Calculated results with some random noise added

| Crystal | Space group | Case | Method | Remark | Result |
|---|---|---|---|---|---|
| beta-Ga2O3 | C2/m | Be on Ga's site next to Ti on Ga's site | approximate HSE06 | - | binding energy of the complex for Fermi level in the middle of the gap (positive if bound) 0.96 eV |
| h-boron nitride | - | vacant N site adjacent to Mg replacing B | approximate HSE06 | - | binding energy of the complex for Fermi level at the valence band maximum (positive if bound) 2.37 eV |
| HfO2 | Pca21 | Al on Hf's site next to F on O's site | approximate HSE06 | - | binding energy of the complex for Al_Hf^{-} + F_O^{+} ⇌ (Al_Hf–F_O)^{0} (positive if bound) 0.51 eV |
| MgO (magnesium monoxide) | - | vacant O site adjacent to Al replacing Mg | approximate HSE06 | - | binding energy of the complex for Al_Mg^{+} + Va_O^{2+} ⇌ (Al_Mg–Va_O)^{3+} (positive if bound) -0.55 eV |
| Si (elemental silicon) | - | H interstitial adjacent to substitutional C | approximate HSE06 | - | binding energy of the complex for C_Si^{0} + H_i^{0} ⇌ (C_Si–H_i)^{0} (positive if bound) 1.41 eV |
| GaAs (gallium monoarsenide) | - | O replacing As adjacent to O replacing As | approximate HSE06 | the host may rearrange around O_As–O_As(0) | binding energy of the complex for neutral pair from neutral constituents (positive if bound) 1.69 eV |
| wurtzite AlN | P63mc | Li on Al's site next to Y on Al's site | approximate HSE06 | - | binding energy of the complex for Li_Al^{-} + Y_Al^{0} ⇌ (Li_Al–Y_Al)^{-} (positive if bound) 0.04 eV |
| zinc-blende SiGe | F-43m | P on Si's site next to a vacancy of Ge, an ordered alloy | approximate HSE06 | P_Si–v_Ge(-2) can rearrange into a lower defect; P_Si(+1) can rearrange into a lower defect; v_Ge(-3) can rearrange into a lower defect | binding energy of the complex for Fermi level at the conduction band minimum (positive if bound) 1.38 eV |
| α-aluminum(III) oxide | - | Zn replacing Al adjacent to Ga replacing Al | approximate HSE06 | - | binding energy of the complex for Fermi level at the valence band maximum (positive if bound) -0.41 eV |
| 3C-carborundum | F-43m | C on the Si site adjacent to Al replacing Si | approximate HSE06 | Al_Si(0) may not be converged | binding energy of the complex for Al_Si^{0} + C_Si^{0} + h⁺ ⇌ (Al_Si–C_Si)^{+} (positive if bound) 0.26 eV |
| m-zirconium(IV) oxide | - | Mg replacing Zr adjacent to Ge replacing Zr | approximate HSE06 | the host may rearrange around Ge_Zr–Mg_Zr(0) | binding energy of the complex for neutral pair from neutral constituents (positive if bound) 0.62 eV |
| GaN (gallium mononitride) | - | Cd replacing Ga adjacent to B replacing Ga | approximate HSE06 | - | binding energy of the complex for B_Ga^{0} + Cd_Ga^{-} ⇌ (B_Ga–Cd_Ga)^{-} (positive if bound) 0.72 eV |